Surrogate-model predictions

compound; functional; remark; result
Cmcm CaAg(010)/Fm-3m Mg2Sn(111) interface; ML-estimated r²SCAN+rVV10; this method failed a lab check: work of separation; interface separation energy 1.1 J/m2
Pm-3m Ba3SnO(110)/Fm-3m Mg2Si(110) interface; ML-estimated r²SCAN+rVV10; this method failed a lab check: work of separation; interface separation energy 0.8 J/m2
Pnma PtSi(101)/I4_1/a BaMoO4(101) interface; ML-estimated r²SCAN+rVV10; this method failed a lab check: work of separation; interface separation energy 0.6 J/m2
P2_1/c La2SiO5(100)/Fm-3m SrCl2(110) interface; ML-estimated r²SCAN+rVV10; -; interface separation energy 0.7 J/m2
Pm-3n V3Sb(111) on P63/mmc Tb(0001); ML-estimated r²SCAN+rVV10; -; interface separation energy 3.4 J/m2
I4/mcm Ba3SiO5(112)/R-3m RbSmO2(10-14) interface; ML-estimated r²SCAN+rVV10; -; interface separation energy 0.6 J/m2
Fm-3m Rh(100)/P-6m2 WC(10-11) interface; ML-estimated r²SCAN+rVV10; -; interface separation energy 5.4 J/m2
Cu3Au(111)/WO2(111); ML-estimated r²SCAN+rVV10; this method has passed no lab check, and failed one on pairs that react; work of interfacial separation per unit area 1.8 J/m2